None of the values below was calculated or measured; each is a machine-learned estimate of what the named method would yield. Some random noise has been added.

With the estimated HSE06 functional, the pair binding energy (energy of the isolated neutral defects minus that of the neutral pair) for SiGe, ordered as zinc blende (the real alloy is random) with Nb occupying one Si site sitting right next to the Sn_Si substitutional defect works out to 0.33 eV.
The predicted defect-pair binding energy (all species neutral, positive for attraction) for a defect pair in Ge (Fd-3m) with one Cl atom in an interstitial position next to one Fe atom in an interstitial position, using estimated HSE06, is 0.73 eV.
Result for a pair of adjacent defects in SiGe, ordered as zinc blende (the real alloy is random) comprising the Sr-on-Si substitution and substitutional Fe on the Si site, estimated HSE06 level, pair binding strength (energy by which the neutral pair lies below its separate neutral constituents): 0.9 eV.
The estimated HSE06 prediction for the interstitial detachment energy (cost of moving the added interstitial far from the cluster, all species neutral) of the Co interstitial trapped by a vacancy with four N on neighbouring lattice sites in Si is 0.6 eV.
Here the binding energy (neutral pair relative to its separate neutral parts, positive if bound) for a pair of adjacent defects in SiGe comprising the S_Si substitutional defect and Y substituting for Si is given by estimated HSE06 as 1.1 eV.
Note on Ni at a site normally held by Ge with vanadium substituting for Si as its nearest neighbour in SiGe, ordered as zinc blende (the real alloy is random): neutral-pair binding energy with estimated HSE06 is 1.6 eV.
As for a single Pt interstitial in the first coordination shell of substitutional Mo in silicon (remark: all defects neutral), the defect-defect binding energy with estimated HSE06 comes out at about 1.3 eV.
For a defect pair in Ge with interstitial Li next to C at an interstitial site, the complex binding energy (sum of the two neutral formation energies minus that of the neutral pair) expected from estimated HSE06 is about 1.2 eV.
For the trap binding energy (last interstitial only, all species neutral, positive if trapped) for the defect in germanium made by adding the Zn interstitial to a vacancy with four P on neighbouring lattice sites, the estimated HSE06 value is about 3.95 eV.
For Fe at an interstitial site bound to a vacancy whose nearest neighbours include four Si in germanium, the capture energy (drop in energy on adding one neutral interstitial to the neutral cluster) at the estimated HSE06 level of theory is 4.4 eV.
When the vacancy-centred C4V cluster in silicon with a single Sc interstitial attached is treated with estimated HSE06, the sequential binding energy (energy with which the preformed neutral cluster holds one further neutral interstitial) is 5.71 eV.
Entry for one Na atom in an interstitial position added to the P4V complex in silicon (remark: all defects neutral): estimated HSE06 interstitial-to-cluster binding energy = 3.3 eV.
For Ge containing a single Ni interstitial and the Zn_i defect as nearest neighbours, we find the estimated HSE06 defect-pair binding energy (all species neutral, positive for attraction) to be 0.6 eV.
Question: For the defect in silicon made by adding a single Ti interstitial to the vacancy-centred BeV cluster, what is the attachment energy (one extra neutral interstitial joining a neutral cluster, positive if bound) in estimated HSE06? Answer: 3.11 eV.
